| Crystal | Space group | Theory | Remark | Result |
|---|---|---|---|---|
| Fm-3m Ag(111) on Pnma Ca2Ge(001) | - | ML-r2SCAN+rVV10 | this method failed a lab check | work of separation 1.4 J/m² |
| BiY2RuO8 | Cmmm, No. 65 | ML-DFT (r2SCAN) | - | electron effective mass 6 electron masses |